Estimates for ideal, clean interfaces

Crystal, Method, Remark, Work of separation (WoS) [J/m²]
Pm-3m TmTl(111) on Fd-3m Si(100), estimated r2SCAN+rVV10, this method failed a lab check: work of separation, 2.6
TaMoN(001) on A15 W(100), estimated r2SCAN+rVV10, -, 3.6
R-3m La2GeI2(0001) on Fm-3m Mg2Ge(111), estimated r2SCAN+rVV10, -, 0.4
NiS(02-21) on monoclinic BiVO4(11-1), estimated r2SCAN+rVV10, this method failed a lab check: work of separation, 0.5